Estimated by a model fitted to DFT

Task: estimate the surrogate r2SCAN+rVV10 result for the TiAl(101)/MoSi2(101) interface (remark: this method has passed no lab check, and failed one on pairs that react).
Answer: work of separation 3.46 J/m²